ML-r²SCAN shifted to the HSE06 gap gives Ac4O4C3 (space group No. 41) a photon energy at which the direct absorption coefficient reaches 10 μm⁻¹ of 3.10 eV.
ML-r²SCAN predicts that La2ZrPd3Fe4 intermetallic (space group No. 115) has an interband imaginary permittivity ε″ at 1.25 eV of 31.0.